Output of a DFT surrogate for materials that may not exist (not calculations)

- Ac3CuGeS7 (#2): ML-r²SCAN elastic constant (C44) 32 GPa
- LaFe2Cu3 (#191): ML-r²SCAN elastic constant (C44) 42 GPa
- ordered Ba0.5Ca0.5Te (#194): ML-r2SCAN+rVV10 elastic constant (C44) 27 GPa
- CaCo2Ni3 (#65): ML-r²SCAN elastic constant (C44) 65 GPa